Calculated results with some random noise added

crystal, system, functional, remark, result
monoclinic HfO2, Al-on-Hf substitution in the first coordination shell of Si substituting for Hf, approximate HSE06, the host may rearrange around Al_Hf–Si_Hf(+1), CBM-referenced depth of ε(+1/0) 5.18 eV
4H-SiC, B on the C sublattice and an extra C atom between lattice sites on neighbouring sites, approximate HSE06, B_C–C_i(+1) has rearranged away from the named sites, distance of the +1/-1 level below the conduction band 0.28 eV
rutile GeO2, F on O's site next to a vacancy of Ge, approximate HSE06, the host may rearrange around F_O–v_Ge(0); F_O–v_Ge can rearrange into a lower defect, transition level below conduction band (0/-2) 1.89 eV
diamond, first-neighbour pair formed by Si on the C sublattice and a single S atom replacing C, approximate HSE06, -, +2/+1 level below the conduction band minimum 2.58 eV
wurtzite GaN, nearest-neighbor pair of interstitial nitrogen and substitutional scandium on the gallium sublattice, approximate HSE06, -, transition level below conduction band (+1/0) 1.19 eV